According to ML-r2SCAN with HSE06 band edges, In incorporated on the Ge sublattice (In_Ge) in Sn4Ge4SeS7 in Pm (in the growth that favours it most) (remark: further charges may be stable) has a formation energy with Fermi level in mid gap of 0.53 eV.

According to ML-r2SCAN+rVV10 with HSE06 band edges, Fm-3m CaF2(110) on F-43m AlP(110) has a valence offset (film less substrate) of -5.62 eV.

According to ML-r2SCAN+rVV10 with HSE06 band edges, P63/mmc Ti(0001) on F-43m AlP(111)B, fit 2 (remark: this method failed a lab check) has an electron barrier of 0.69 eV.

At the ML-r²SCAN level, Y2Ti4NbW2N9 in P-3m1 shows an estimated band gap of 0.00 eV.

At the ML-r²SCAN level, CaZnTi2O6 in R3 (at 300 K) shows an isotopically pure lattice thermal conductivity of 4.0 W/(m K).

According to ML-r2SCAN with HSE06 band edges, N on O's site in NaAlSi2O6 in C2/c (remark: further charges may be stable) has a transition level above valence band (0/-1) of 2.86 eV.

At the ML-r²SCAN level, K2LiFeF6 in Fm-3m shows a shear modulus of 30.9 GPa.

At the ML-r²SCAN level, the (101) face of SrIr4PbGe2Si2 in P4/mmm shows an adsorption energy of F by r2SCAN of -1.52 eV.

According to ML-HSE06, Li3Mg3Ta2AsO12 in C2/m has an estimated band gap of 5.14 eV.

At the ML-RPBE level, the (111) face of PdPt3Si in P4mm shows an adsorption energy of O by RPBE of 0.66 eV.

At the ML-r²SCAN level, crystalline NbYC2 on amorphous Al2O3 with 2 O/nm² between them (remark: a learned potential made the glass; this method failed a lab check) shows an effective work function of 3.49 eV.

At the ML-r²SCAN level, the Ni2In3/N-terminated diamond (110) contact shows an interface energy of 5.07 J/m².

At the ML-r²SCAN level, Ca5Zr2Sn2Ir6 in Pmm2 shows an estimated band gap of 0.00 eV.

At the ML-r2SCAN on a learned potential's paths level, Se diffusion via vacancies in Pr7Tl2As7Se8 in P-62m (path: the easiest) shows a migration barrier of 1.50 eV.

At the ML-r2SCAN and r2SCAN+rVV10 level, Ag2ScInTe4 in I-4 shows a static dielectric constant of 10.3.

At the ML model of a dielectric-dependent hybrid with spin–orbit coupling level, β-Al0.75In0.5Ga0.75O3/β-(InxGa1−x)2O3 (x = 0.125), coherently strained to (010)-oriented β-In0.25Ga1.75O3 (remark: this method failed a lab check) shows a hole barrier from the first layer into the second of 0.05 eV.

At the ML-r2SCAN+U and HSE06 level, Na3Cr3GeO8 in R-3m shows an electronic permittivity of 3.52.

According to ML-HSE06+D3, Ca3SeS2 in Immm has a formation energy of -2.36 eV/atom.

According to ML-DD-RSH-CAM, Mg on Sn's site in MgSn4Hg3Te3Se9 in R3c (remark: further charges may be stable) has a transition level above valence band (0/-1) of 0.29 eV.

At the ML-r2SCAN on a learned potential's paths level, C_i diffusion in Nb2VC2 in C2/c (path: the easiest) shows a migration barrier of 1.83 eV.

According to ML-r²SCAN, KCuSe2 in C2/c has an estimated band gap of 0.53 eV.

According to ML-r2SCAN+rVV10, a bilayer of CoPtTe4 (remark: this method failed a lab check) has a work of separation of 0.720 J/m².

According to ML-r2SCANh, K2Al2ZnGeSe7 in R-3 (remark: without LO-TO splitting) has a highest zone-center phonon of 401 cm-1.

At the ML-HSE06 level, C2O2N2Br2 in P212121 shows a static dielectric constant of 4.43.